Rough figures, taken from calculations and perturbed at random

## monoclinic HfO2, 1NN complex of one Sn atom in place of a host Hf atom with the Ti-on-Hf substitution
approximate HSE06 results
binding energy (positive if they attract) (Fermi level at mid-gap): 0.41 eV